These calculated values have been blurred a little, so none is exact

We ran approximate HSE06 on the O-Si pair (O_i–Si_Ga) in β-gallium oxide in C2/m and found that its E_bind (neutral defects, positive = bound) is 0.66 eV.
When the Ti-Ga pair (Ti_Zr–Ga_Zr) in baddeleyite (zirconia) is calculated with approximate HSE06, the E_bind (Ga_Zr (q = 0) + Ti_Zr (q = 0) → (Ga_Zr–Ti_Zr) (q = 0), positive = bound) is 0.13 eV.